Machine-learning estimates (not simulated directly)

Task: estimate the ML-r²SCAN result for Na2La2Ti3O10 [I4/mmm].
Answer: electron density-of-states effective mass 1.3 mₑ

Q: What does ML-r²SCAN give for Ba₂Mg₄Sn₃Ge [P-4m2, #115]?
A: The interband imaginary permittivity ε″ at 0.5 eV is 20.

Task: estimate the ML-r2SCAN+U result for MnTi4SnO12 [Cmmm].
Answer: net magnetization 0.00 μB per atom

Q: What does ML-r²SCAN give for Ba₃La₅Sc₃Al [Pmmm, #47]?
A: The average imaginary part of the interband relative permittivity (800–2500 nm) is 43.

Task: estimate the ML-r²SCAN result for Ru2InRh3 [Cmmm].
Answer: minimum unscreened ħω_p over polarizations 3.8 eV

Q: What does ML-r²SCAN give for SrYTaO₅ [C2/c, #15]?
A: The electronic band gap at the r2SCAN level without SOC is 4.1 eV.

Task: estimate the ML-r²SCAN result for AuSb₄Te₇ [P-3m1, #164].
Answer: interband imaginary permittivity ε″ at 3 eV 16

Q: What does ML-r²SCAN give for Sc4Ni2Pd [R-3m]?
A: The average imaginary part of the interband relative permittivity (800–2500 nm) is 34.